## ScAlFeAsO6 in No. 77, vacant O site, in the growth limit that most favours this defect
ML-r2SCAN with HSE06 band edges results
remark: further charges may be stable
formation energy with Fermi level in mid gap: 2.51 eV

## amorphous Al40Fe38Mg22 oxynitride with 68% N
ML-r2SCAN+rVV10 results
remark: a learned potential made the glass
Young's modulus: 153 GPa

## amorphous Si60B33Sr7 oxide
ML-r2SCAN with HSE06's shift results
remark: a learned potential made the glass; this method failed a lab check
predicted Tauc gap: 7.40 eV

## single-layer ZrSe2 supported on Ni (100)
ML-r2SCAN+rVV10 results
unrelaxed work of separation: 1.55 J/m²

## F-43m InSb(110) on Aea2 Si2CN4(100)
ML-r2SCAN+rVV10 results
remark: this method failed a lab check
work of separation: 0.68 J/m²

## Cu2NbS6 in C2/m
ML-r²SCAN results
bulk modulus: 33.0 GPa

## Hf2Pt5P2 in No. 123
ML-r²SCAN results
formation energy: -0.94 eV per atom

## KCaMnCl5 in No. 15
ML-r2SCAN+U+rVV10 results
formation energy: -2.17 eV per atom